A fitted model's guesses (not first-principles results)

Within ML-HSEsol, Ag8 Ga8 Hg3 S32 V1 Zn12 (P1) is found to have an energy of formation of -0.71 eV per atom.